Estimates for ideal, clean interfaces

ZrNi3(0001) on a Rh(100) substrate was studied in ML-predicted r2SCAN+rVV10, where its work of separation per unit area equals 4.9 J/m^2.
Within ML-predicted r2SCAN+rVV10, TlBr(110) on a WSe2(0001) substrate is found to have a work of separation per unit area of 0.3 J/m^2.
Within ML-predicted r2SCAN+rVV10, Li(100) on a Ca(100) substrate is found to have a work of separation per unit area of 0.9 J/m^2.
hexagonal Si3N4(10-10) on a NaNO3(10-14) substrate was studied in ML-predicted r2SCAN+rVV10, where its work of separation per unit area equals 0.9 J/m^2.
R-3m Ti5Al2C3(0001) on I4/m Hf5Te4(100) was studied in ML-predicted r2SCAN+rVV10, where its work of separation per unit area equals 1.8 J/m^2.
Zr5Si3(0001) on a Cd(0001) substrate was studied in ML-predicted r2SCAN+rVV10, where its work of separation per unit area equals 2.3 J/m^2.
Within ML-predicted r2SCAN+rVV10, Fm-3m CaS(100) on Fm-3m NaBr(100) is found to have a work of separation per unit area of 0.8 J/m^2.
Within ML-predicted r2SCAN+rVV10, Pmmn Ag3Sn(001) on Fm-3m ScS(100) is found to have a work of separation per unit area of 1 J/m^2.